Ba$_{3}$Ni/a-ZrO$_{2}$ interface; ML-r2SCAN meta-GGA (remark: a learned potential made the glass); unrelaxed W$_{ad}$ 2.74 J/m2
crystalline Mo$_{3}$Ti/a-ZrO$_{2}$ interface; ML-r2SCAN meta-GGA (remark: a learned potential made the glass); unrelaxed W$_{ad}$ 3.19 J/m2
Y3Ir on amorphous ZrO2 with 7 O/nm² between them; ML-r2SCAN meta-GGA (remark: a learned potential made the glass); unrelaxed W$_{ad}$ 3.86 J/m2
SrTl/a-SiO$_{2}$ interface; ML-r2SCAN meta-GGA (remark: a learned potential made the glass); unrelaxed W$_{ad}$ 1.90 J/m2
In3Cu on amorphous HfO2 with 7 O/nm² between them; ML-r2SCAN meta-GGA (remark: a learned potential made the glass); unrelaxed W$_{ad}$ 2.86 J/m2
Be$_{3}$In/a-HfO$_{2}$ interface; ML-r2SCAN meta-GGA (remark: a learned potential made the glass); unrelaxed W$_{ad}$ 2.59 J/m2
Hf$_{3}$Al/a-ZrO$_{2}$ interface; ML-r2SCAN meta-GGA (remark: a learned potential made the glass); unrelaxed W$_{ad}$ 4.01 J/m2
crystalline Ta3Ir on amorphous ZrO2 with 2 O/nm² between them; ML-r2SCAN meta-GGA (remark: a learned potential made the glass); unrelaxed W$_{ad}$ 3.98 J/m2
crystalline Zr3TaN4 on amorphous Al2O3 with 2 O/nm² between them; ML-r2SCAN meta-GGA (remark: a learned potential made the glass); unrelaxed W$_{ad}$ 3.24 J/m2
CrCu/a-HfSiO$_{4}$ interface; ML-r2SCAN meta-GGA (remark: a learned potential made the glass); unrelaxed W$_{ad}$ 0.83 J/m2
crystalline Ti$_{3}$Pt/a-ZrO$_{2}$ interface, interfacial oxygen 2 nm⁻²; ML-r2SCAN meta-GGA (remark: a learned potential made the glass); unrelaxed W$_{ad}$ 4.62 J/m2
crystalline AgPt/a-HfSiO$_{4}$ interface; ML-r2SCAN meta-GGA (remark: a learned potential made the glass); unrelaxed W$_{ad}$ 0.60 J/m2
largely disordered Al$_{3}$Ir/a-ZrO$_{2}$ interface, interfacial oxygen 7 nm⁻²; ML-r2SCAN meta-GGA (remark: a learned potential made the glass); unrelaxed W$_{ad}$ 3.46 J/m2
crystalline Nb3VC4 on amorphous Al2O3 with 2 O/nm² between them; ML-r2SCAN meta-GGA (remark: a learned potential made the glass); unrelaxed W$_{ad}$ 2.20 J/m2
Zr3Sb on amorphous SiO2; ML-r2SCAN meta-GGA (remark: a learned potential made the glass); unrelaxed W$_{ad}$ 1.21 J/m2
LuSn/a-HfSiO$_{4}$ interface, interfacial oxygen 4.5 nm⁻²; ML-r2SCAN meta-GGA (remark: a learned potential made the glass); unrelaxed W$_{ad}$ 2.44 J/m2
CoSr/a-HfSiO$_{4}$ interface; ML-r2SCAN meta-GGA (remark: a learned potential made the glass); unrelaxed W$_{ad}$ 2.13 J/m2
BeZr/a-HfSiO$_{4}$ interface; ML-r2SCAN meta-GGA (remark: a learned potential made the glass); unrelaxed W$_{ad}$ 2.77 J/m2
Mn3Ba on amorphous ZrO2; ML-r2SCAN meta-GGA (remark: a learned potential made the glass); unrelaxed W$_{ad}$ 2.27 J/m2
BaGa/a-SiO$_{2}$ interface; ML-r2SCAN meta-GGA (remark: a learned potential made the glass); unrelaxed W$_{ad}$ 2.10 J/m2
crystalline V$_{3}$Mo/a-ZrO$_{2}$ interface; ML-r2SCAN meta-GGA (remark: a learned potential made the glass); unrelaxed W$_{ad}$ 3.73 J/m2
Tc3Ru on amorphous HfO2; ML-r2SCAN meta-GGA (remark: a learned potential made the glass); unrelaxed W$_{ad}$ 2.47 J/m2
crystalline TaVN$_{2}$/a-Al$_{2}$O$_{3}$ interface; ML-r2SCAN meta-GGA (remark: a learned potential made the glass); unrelaxed W$_{ad}$ 1.73 J/m2
crystalline Zr$_{3}$TiC$_{4}$/a-ZrO$_{2}$ interface; ML-r2SCAN meta-GGA (remark: a learned potential made the glass); unrelaxed W$_{ad}$ 2.38 J/m2